Surrogate-model predictions

crystal & theory & remark & W_sep [J/m2] \\
\hline
InSe(0001) (P-6m2)/orthorhombic Sr2PdO3(001) junction & ML-r2SCAN+rVV10 & - & 0.44 \\
cubic Na2S(110)/cubic SrN2O6(110) junction & ML-r2SCAN+rVV10 & - & 0.46 \\
L21 Co2FeSi(111)/hexagonal Tb(10-11) junction & ML-r2SCAN+rVV10 & - & 3.78 \\
P6/mmm TaB2(0001) on P4/mmm CoPt(100) & ML-r2SCAN+rVV10 & - & 5.85 \\
hexagonal Mg(0001)/tetragonal TiAlN2(001) [rock salt (100)] junction & ML-r2SCAN+rVV10 & - & 1.36 \\
hexagonal Ta4AlC3(0001)/L12 VRh3(100) junction & ML-r2SCAN+rVV10 & - & 5.81 \\
P63/mmc Ti2GaN(0001) on Pm-3m TmMg(100) & ML-r2SCAN+rVV10 & - & 3.09 \\
tetragonal PbTiO3(100)/tetragonal CuInSe2(110) junction & ML-r2SCAN+rVV10 & - & 0.71 \\
orthorhombic Hf3AlN(010)/cubic InSb(110) junction & ML-r2SCAN+rVV10 & this method failed a lab check: work of separation & 2.48 \\
Fm-3m ZrN(100) on I4/mmm K2HgO2(001) & ML-r2SCAN+rVV10 & this method failed a lab check: work of separation & 1.29 \\
tetragonal TiAl3(101)/orthorhombic Pt3Ge2(001) junction & ML-r2SCAN+rVV10 & - & 3.29 \\
trigonal ZrTe2(0001)/α-Ti3SiC2(0001) junction & ML-r2SCAN+rVV10 & - & 2.15 \\
Pm-3n Nb3Te(111) on Fm-3m AcH2(111) & ML-r2SCAN+rVV10 & - & 2.3 \\
bcc Na(110)/cubic MgRh2O4(100) junction & ML-r2SCAN+rVV10 & this method failed a lab check: work of separation & 3.13 \\
hexagonal AuSn(0001)/trigonal Sc2C(10-10) junction & ML-r2SCAN+rVV10 & - & 3.15 \\
TiSi2(021) (Cmcm)/cubic SrHg(110) junction & ML-r2SCAN+rVV10 & - & 1.78 \\